Machine-learning estimates, not calculations

surrogate r2SCAN+rVV10 predicts that a film of Ru2B3 (10-10) on ZrH2 (101) has an ideal work of separation (W_sep) of 3.65 J m-2.
surrogate r2SCAN+rVV10 gives a film of NiMnSb (111) on Pd3P2S8 (0001) (remark: this method failed a lab check: work of separation) an ideal work of separation (W_sep) of 1.88 J m-2.
surrogate r2SCAN+rVV10 gives a film of CdTe (111)A on CsN3 (110) an ideal work of separation (W_sep) of 0.1 J m-2.
surrogate r2SCAN+rVV10 predicts that a film of Tm (0001) on Zr5Si3 (10-11) has an ideal work of separation (W_sep) of 2.86 J m-2.
surrogate r2SCAN+rVV10 gives a film of Cs (100) on Zr3O (11-23) an ideal work of separation (W_sep) of 0.69 J m-2.
surrogate r2SCAN+rVV10 predicts that a film of Os (10-10) on LaZn5 (10-10) has an ideal work of separation (W_sep) of 4.36 J m-2.
surrogate r2SCAN+rVV10 gives a film of Hf5Ge3 (10-11) on InGaP2 (112) [zincblende (110)] (remark: this method failed a lab check: work of separation) an ideal work of separation (W_sep) of 2.2 J m-2.
surrogate r2SCAN+rVV10 gives a film of TiW (100) [bcc (100)] on InSb (100) (remark: this method failed a lab check: work of separation) an ideal work of separation (W_sep) of 2.94 J m-2.
surrogate r2SCAN+rVV10 predicts that a film of SrHg (100) on InGaSb2 (001) [zincblende (100)] (remark: this method failed a lab check: work of separation) has an ideal work of separation (W_sep) of 1.52 J m-2.
surrogate r2SCAN+rVV10 gives a film of MgAu (110) on RuO2 (100) an ideal work of separation (W_sep) of 2.49 J m-2.
surrogate r2SCAN+rVV10 gives a film of YH2 (110) on CaHCl (001) (remark: this method failed a lab check: work of separation) an ideal work of separation (W_sep) of 0.47 J m-2.
surrogate r2SCAN+rVV10 predicts that R-3c Zr3O(10-11) on P-421c Pd4Se(100) has an ideal work of separation (W_sep) of 4.66 J m-2.